Machine-learning estimates for possibly hypothetical materials (not calculations).

[ML-r2SCAN+rVV10 with HSE06 band edges] R-3m NaTmS2(10-14) on Fm-3m GeTe(100) (remark: 4f levels left out): conduction-band edge of NaTmS₂ above that of GeTe = 0.8 eV
[ML-r2SCAN+rVV10 with HSE06 band edges] cubic RbCaF₃(110)/tetragonal CuGaS₂(110) heterointerface: conduction-band edge of RbCaF₃ above that of CuGaS₂ = 1.7 eV
[ML-r2SCAN+rVV10 with HSE06 band edges] Pnma BaCl2(001) on C2/m SrBi2O4(100): conduction-band edge of BaCl₂ above that of SrBi₂O₄ = 1.5 eV
[ML-r2SCAN+rVV10 with HSE06 band edges] hexagonal MoSe₂(0001)/tetragonal ZrO₂(100) heterointerface: conduction-band edge of MoSe₂ above that of ZrO₂ = -2.8 eV
[ML-r2SCAN+rVV10 with HSE06 band edges] P21/c Ba3P14(10-1) on P-4m2 InGaAs2(100) [zincblende (110)]: conduction-band edge of Ba₃P₁₄ above that of InGaAs₂ = 0.7 eV
[ML-r2SCAN+rVV10 with HSE06 band edges] orthorhombic Si₂N₂O(100)/cubic PbTe(100) heterointerface: conduction-band edge of Si₂N₂O above that of PbTe = 3.4 eV
[ML-r2SCAN+rVV10 with HSE06 band edges] P63/mmc MoS2(0001) on Pm-3m KZnF3(100), fit 4: conduction-band edge of MoS₂ above that of KZnF₃ = -2.9 eV
[ML-r2SCAN+rVV10 with HSE06 band edges] rhombohedral Ba₂BiSbO₆(011̄2)/orthorhombic MgB₄(100) heterointerface, lattice match 2: conduction-band edge of Ba₂BiSbO₆ above that of MgB₄ = -0.3 eV
[ML-r2SCAN+rVV10 with HSE06 band edges] R-3m Ca2AsI(0001) on Fm-3m YN(100): conduction-band edge of Ca₂AsI above that of YN = -0.1 eV
[ML-r2SCAN+rVV10 with HSE06 band edges] F-43m InP(111)B on R-3 ZnPtF6(01-12): conduction-band edge of InP above that of ZnPtF₆ = -0.1 eV
[ML-r2SCAN+rVV10 with HSE06 band edges] cubic PbF₂(111)/triclinic HfZrO₄(001) [baddeleyite (001)] heterointerface: conduction-band edge of PbF₂ above that of HfZrO₄ = -0.2 eV
[ML-r2SCAN+rVV10 with HSE06 band edges] hexagonal BN(0001)/PrVO₄(011) (P2₁/c) heterointerface (remark: 4f levels left out): conduction-band edge of BN above that of PrVO₄ = 1.9 eV
[ML-r2SCAN+rVV10 with HSE06 band edges] trigonal La₂O₂S(0001)/trigonal SrSb₂O₆(112̄0) heterointerface: conduction-band edge of La₂O₂S above that of SrSb₂O₆ = 1.2 eV
[ML-r2SCAN+rVV10 with HSE06 band edges] orthorhombic ScAlN₂(100) [wurtzite (11-20)]/tetragonal BaTiO₃(100) heterointerface: conduction-band edge of ScAlN₂ above that of BaTiO₃ = 2.4 eV
[ML-r2SCAN+rVV10 with HSE06 band edges] tetragonal ZnSnSb₂(101)/hexagonal InGaO₃(112̄0) heterointerface: conduction-band edge of ZnSnSb₂ above that of InGaO₃ = 0.2 eV
[ML-r2SCAN+rVV10 with HSE06 band edges] cubic NiO(100)/rhombohedral RbHoSe₂(0001) heterointerface, lattice match 2 (remark: 4f levels left out): conduction-band edge of NiO above that of RbHoSe₂ = -1.0 eV
[ML-r2SCAN+rVV10 with HSE06 band edges] tetragonal Ca₄Bi₂O(001)/cubic TmN(100) heterointerface (remark: 4f levels left out): conduction-band edge of Ca₄Bi₂O above that of TmN = 1.1 eV
[ML-r2SCAN+rVV10 with HSE06 band edges] trigonal MgCl₂(0001)/orthorhombic MgGeN₂(100) heterointerface: conduction-band edge of MgCl₂ above that of MgGeN₂ = 0.3 eV
[ML-r2SCAN+rVV10 with HSE06 band edges] R-3m Ca2PI(10-14) on P42/mnm SnO2(110): conduction-band edge of Ca₂PI above that of SnO₂ = 2.3 eV
[ML-r2SCAN+rVV10 with HSE06 band edges] Fm-3m BaS(100) on P63mc BeO(10-10), fit 2: conduction-band edge of BaS above that of BeO = -4.0 eV
[ML-r2SCAN+rVV10 with HSE06 band edges] orthorhombic LaCrO₃(100)/monoclinic Y₂SiO₅(101̄) heterointerface: conduction-band edge of LaCrO₃ above that of Y₂SiO₅ = -0.8 eV
[ML-r2SCAN+rVV10 with HSE06 band edges] cubic ScPdSb(100)/monoclinic Te₂O₅(100) heterointerface, lattice match 3: conduction-band edge of ScPdSb above that of Te₂O₅ = -0.1 eV
[ML-r2SCAN+rVV10 with HSE06 band edges] tetragonal BaTiO₃(210)/cubic K₂Pt(110) heterointerface: conduction-band edge of BaTiO₃ above that of K₂Pt = -0.3 eV
[ML-r2SCAN+rVV10 with HSE06 band edges] cubic GeTe(100)/cubic RbCl(100) heterointerface, lattice match 4: conduction-band edge of GeTe above that of RbCl = -3.0 eV